Calculated results with some random noise added

approximate HSE06 run on rutile SnO2 (P42/mnm), 1NN complex of N at a site normally held by O with Ta at a site normally held by Sn finished: binding energy with the Fermi level at mid-gap = -0.19 eV
approximate HSE06 run on diamond, Al at a site normally held by C as a nearest neighbour of interstitial C (remark: the host may rearrange around Al_C–C_i(-3)) finished: complex binding energy for total charge -3 = 2.41 eV
approximate HSE06 run on monoclinic HfO2 (P21/c), Sn on Hf's site next to Sr on Hf's site finished: binding energy of the pair in charge state -2 = 0.31 eV
approximate HSE06 run on α-quartz SiO2, Zr substituting for Si immediately neighbouring substitutional C on the Si site (remark: C_Si–Zr_Si(-2) has rearranged away from the named sites; the host may rearrange around C_Si–Zr_Si(-2); some electrons of C_Si(-2) may be the host's own; the host may rearrange around C_Si(-2)) finished: binding energy evaluated at the conduction band's bottom = 2.32 eV